Output of a DFT surrogate.

Calculations on C12H12BN8Pb [P-1] with ML-HSE yield an estimated energy band gap of 4.36 eV.
Calculations on the (01-18) surface of SrCa3O4 [R-3m] with ML-RPBE yield a RPBE ΔE_ads(*H) of 0.90 eV.
Calculations on HfPrGe2(110) [Cmcm] with ML-r2SCAN+rVV10 yield a vacuum work function of 3.05 eV.
With ML-r²SCAN, we obtain for Ti2Sc2Ba(11-20) [P3m1] a vacuum work function of 2.90 eV.
With ML-r2SCAN+rVV10, we obtain for trigonal Te(10-10) deposited on CdI2-type PdTe2(0001) (remark: this method failed a lab check) an interfacial work of separation of 0.42 J/m2.
With ML-r2SCAN+rVV10 with HSE06 band edges, we obtain for a film of hexagonal BN(0001) on tetragonal GeO2(100) an Ev(BN) - Ev(GeO2) of 2.83 eV.
Calculations on CrY6Ge [Pmc21] with ML-r²SCAN yield a plasma energy ħω_p of 1.17 eV.
Calculations on hexagonal Hf5Si3(0001) deposited on rhombohedral NaTmS2(0001) with ML-r2SCAN+rVV10 (remark: this method failed a lab check) yield an interfacial work of separation of 1.08 J/m2.
With ML-evGW0, we obtain for Th3NbSbP6Ru6Rh [F-43m] an estimated energy band gap of 0.48 eV.
With ML-r2SCAN+U, we obtain for GaCr7Sm8O24(1-10) [P-1] a surface formation energy of 1.64 J/m2.
Calculations on the (100) surface of LiMgCuAg [F-43m] with ML-r²SCAN yield a vacuum work function of 3.47 eV.
Calculations on amorphous Mg55Si25Sc20 oxide with an ML model of a learned potential yield a volumetric mass density of 3.05 g/cc.
Calculations on V3LiO5F6 [C2/c] with ML-r2SCANh (remark: without LO-TO splitting) yield a highest Γ-point phonon frequency of 1077 cm-1.
Calculations on Y2Pt4ZnGe3 [P-4m2] with ML-r²SCAN yield an estimated energy band gap of 0.00 eV.
With ML-r2SCAN+rVV10 with HSE06 band edges, we obtain for a boron-on-sulfur antisite defect in ordered Sr0.5Ca0.5YBS4 [P-1] (remark: further charges may be stable) an ε(+/0) − Ev of 1.91 eV.
Calculations on Ba3GeO5 [Fmm2] with ML-r2SCAN0 yield an estimated energy band gap of 5.97 eV.
With ML-r2SCAN+rVV10, we obtain for Cs/Pb site exchange in PbCs4Cl6 [R-3c] (charge: 0) an E_f (close antisite pair) of 0.95 eV.
With ML-r²SCAN, we obtain for the (102) surface of SnWO3 [P21/c] a vacuum work function of 4.13 eV.
With ML-HSE06 + spin-orbit coupling, we obtain for GaAs0.875Sb0.125/MgS0.875Te0.125 on GaAs(110) (remark: this method failed a lab check) an Ev(GaAs0.875Sb0.125) - Ev(MgS0.875Te0.125) of 1.88 eV.
With ML-r2SCAN+rVV10 with HSE06 band edges, we obtain for interstitial H in Cu2ZnGeTe3S [Cm] (in the growth that favours it most) (remark: further charges may be stable) a formation energy with the Fermi level at midgap of 1.68 eV.
Calculations on RuNbCa [P4/nmm] with ML-r²SCAN yield an estimated energy band gap of 0.00 eV.
With ML-r2SCAN with HSE06 band edges, we obtain for SiGe(110) with a MgAg overlayer (remark: this method failed a lab check) an n-SBH of 0.73 eV.
With ML-r2SCAN with HSE06's shift, we obtain for amorphous Fe74Nb26 oxide (remark: a learned potential made the glass; this method failed a lab check) an estimated E_Tauc of 3.94 eV.
Calculations on the amorphous Al2O3–AlCu interface, with 2 interfacial O atoms per nm² with ML-r²SCAN (remark: a learned potential made the glass; this method failed a lab check) yield an effective work function of 3.95 eV.
Calculations on WMnBaO6 [P312] with ML-HSE yield an estimated energy band gap of 3.56 eV.
With ML-r²SCAN, we obtain for Y3Mn10P6Pd10 [P1] an estimated energy band gap of 0.00 eV.
Calculations on the wolframite-type InTaO4(−111)–AgMg(110) interface with ML-r2SCAN+rVV10 with HSE06 band edges yield an n-SBH of 1.49 eV.
With ML-r²SCAN, we obtain for CeLiS2 [R-3m] a high-frequency dielectric constant ε∞ (r2SCAN) of 5.65.
With ML-HSE, we obtain for BeAg2SiSe4 [I-4] an estimated energy band gap of 2.50 eV.
With ML-r²SCAN, we obtain for MnTiIn10Te16 [Pm] a bulk modulus B of 18.9 GPa.
Calculations on TiSnPb2O6 [R3m] with ML-r²SCAN yield a high-frequency dielectric constant ε∞ (r2SCAN) of 6.10.
Calculations on Sn3Au2Mn(110) [C2221] with an ML model of the study of adsorption in HSE06 (starting from r2SCAN's structures) yield an energy of adsorption of OH from the Heyd–Scuseria–Ernzerhof (HSE06) functional of -0.07 eV.